In place of calculations or measurements, all entries below give a machine-learned model's estimate of what the named method would yield. Some random noise has been added.

As for substitutional Al on the Si site and substitutional Cu on the Ge site on neighbouring sites in SiGe, ordered as zinc blende (the real alloy is random), the complex binding energy (sum of the two neutral formation energies minus that of the neutral pair) with ML-HSE06 comes out at 0.8 eV.
Evaluating the relaxed separation energy per unit area for an interface holding 5.7e14 P atoms per square centimetre between Sb(0001) and B-ended ScB2(11-21) (aluminium diboride structure) (remark: not checked against measurements) with ML-r2SCAN gives 0.3 J/m2.
For the relaxed adhesion energy (work per area to split the interface, minimized over which surface keeps the impurity) of an overlayer of Ni(111) on rock salt-type VN(110) with 8.4e14 C atoms per square centimetre at the buried interface (remark: not checked against measurements), ML-r2SCAN yields 3.4 J/m².
The ML-r2SCAN functional places the interface segregation energy (lowest-energy interface site minus semiconductor bulk site) for the Te_Ge substitutional defect at the interface between Pt2Ga3 and Ge(001) (remark: an idealized interface) at -2.2 eV.
Property: incremental interstitial binding energy; system: the complex formed when an extra vanadium atom between lattice sites joins a complex of one vacancy and four Te on adjoining lattice sites in Ge (Fd-3m) (remark: all defects neutral); ML-HSE06 value: 1.29 eV.
The entry for the S-on-O substitution in the first coordination shell of one Ag atom in place of a host La atom in rhombohedral LaAlO3 records the ML-HSE06 pair dissociation energy (energy needed to split the neutral pair into isolated neutral defects) as about 1.2 eV.
The ML-r2SCAN+rVV10 functional places the relaxed separation work for the Rh(111)/Sr-ended SrHfO3(101) (orthorhombic perovskite structure) boundary decorated with 5.3e14 atoms/cm² of B (remark: this method failed a lab check: a work of adhesion's change between two substrates) at 2.55 J/m².
What does ML-r2SCAN give for the energy of segregation (dopant at the optimal interface site minus dopant in the semiconductor) of Bi at a site normally held by Si where Pt meets Si(111) (remark: an idealized interface)? about -1.4 eV.
Within ML-HSE06, the binding energy (separated minus paired, all defects neutral) for the nearest-neighbour pair of the Fe-on-Zn substitution and substitutional Sb on the Te site in zinc-blende ZnTe comes to about 2.1 eV.
The separation energy per unit area (after relaxation, impurity kept on the side that minimizes the energy) obtained with ML-r2SCAN for the Ir(111)/MoB2(10-14) (rhombohedral MoB2 structure) boundary decorated with Cl at a coverage of 1/4 ML (remark: not checked against measurements) is about 0.8 J/m².
According to ML-HSE06, the defect binding energy (pair and separate parts all uncharged, positive means bound) for a pair of adjacent defects in Si (Fd-3m) comprising an extra vanadium atom between lattice sites and a single Pt interstitial equals 0.9 eV.
For the binding energy of Se on the As sublattice immediately neighbouring a vacant Ga site in GaAs (F-43m) (remark: all defects neutral), ML-HSE06 yields 2.0 eV.
Note on the Cu(001)/W5Si3-type W5Si3(101) interface with 5.8 S atoms per square nanometre (remark: not checked against measurements): work of separation with ML-r2SCAN is 1.0 J/m².
ML-HSE06 | B substituting for Si and an extra W atom between lattice sites on neighbouring sites in silicon | defect binding energy (pair and separate parts all uncharged, positive means bound) | 1.83 eV
We report the ML-r2SCAN dopant segregation energy for the W interstitial at the SiGe(001) face beneath a layer of Y (remark: an idealized interface) as -3.37 eV.
Q: What is the ML-HSE06 binding energy (neutral pair relative to its separate neutral parts, positive if bound) for one P atom in place of a host N atom and one Nb atom in an interstitial position in adjacent positions in the bulk hexagonal BN lattice? A: about 1.1 eV.
The predicted pairing energy (isolated neutral defects minus neutral pair, positive if bound) for one Cu atom in an interstitial position in the first coordination shell of Nb substituting for W in WS2 (P63/mmc), using ML-HSE06, is 1.5 eV.
For one P atom in place of a host Sn atom paired with Ag at an interstitial site at nearest-neighbour distance in rutile SnO2 (remark: all defects neutral), we find the ML-HSE06 defect-pair binding energy to be 1.7 eV.
